compound, theory, remark, work of separation [J/m²]
interface between CuAu (101) and MnP-type NiSi (011), ML-r2SCAN+rVV10, this method failed a lab check, 2.6
interface between CuPd (110) and Al-terminated γ-LiAlO2-type LiAlO2 (101), ML-r2SCAN+rVV10, this method failed a lab check, 1.4
interface between Ca (001) and rock salt-type NbN (001), ML-r2SCAN+rVV10, this method failed a lab check, 1.4
interface between Ag (001) and wurtzite-type BeO (10−10), ML-r2SCAN+rVV10, this method failed a lab check, 0.6